Properties predicted by machine learning for possibly hypothetical materials (not calculations)

crystal	method	remark	valence offset (film less substrate) [eV]
AgCd2GaS4(110) [Pmn21]/CuGaS2(101) [I-42d], fit 2	ML-r2SCAN+rVV10 with HSE06 band edges	-	-0.7
GaS(0001) [P63/mmc]/BiVO4(010) [C2/c]	ML-r2SCAN+rVV10 with HSE06 band edges	-	1.6
AlInAs2(100) [P-4m2] [zincblende (110)]/AgCuS(010) [Cmcm]	ML-r2SCAN+rVV10 with HSE06 band edges	-	-0.1
Cu3TaSe4(110) [P-43m]/ZrO2(001) [P42/nmc], fit 2	ML-r2SCAN+rVV10 with HSE06 band edges	-	3.7
ZrO2(100) [P42/nmc]/TlBr(110) [Pm-3m]	ML-r2SCAN+rVV10 with HSE06 band edges	-	-1.7
SiO2(001) [I-42d]/SiO2(101) [P41212]	ML-r2SCAN+rVV10 with HSE06 band edges	-	-0.4
Bi2TeO5(100) [Aem2]/ZnGa2S4(100) [I-4]	ML-r2SCAN+rVV10 with HSE06 band edges	-	1.3
InSe(0001) [P63/mmc]/SrTiO3(100) [Pm-3m]	ML-r2SCAN+rVV10 with HSE06 band edges	-	1.2
Li3NbO4(100) [I-43m]/GaN(10-10) [P63mc]	ML-r2SCAN+rVV10 with HSE06 band edges	-	-2.0
R-3 CaSnF6(01-12) on I41/a BaWO4(101)	ML-r2SCAN+rVV10 with HSE06 band edges	-	-3.6
BeSe(110) [F-43m]/Si2N2O(100) [Cmc21]	ML-r2SCAN+rVV10 with HSE06 band edges	-	1.4
P63mc AlN(10-10) on Fdd2 Ag2O3(110)	ML-r2SCAN+rVV10 with HSE06 band edges	-	0.0
Pr2O3(0001) [P-3m1]/IrF3(0001) [R-3c]	ML-r2SCAN+rVV10 with HSE06 band edges	4f levels left out	-0.5
Ge(110) [Fd-3m]/SrSnO3(010) [Pnma]	ML-r2SCAN+rVV10 with HSE06 band edges	-	3.1
Fm-3m KF(100) on Pna21 CdP2(110), fit 3	ML-r2SCAN+rVV10 with HSE06 band edges	-	-4.4
Fm-3m Na2O(110) on Cmc21 Bi2SiO5(110)	ML-r2SCAN+rVV10 with HSE06 band edges	-	0.7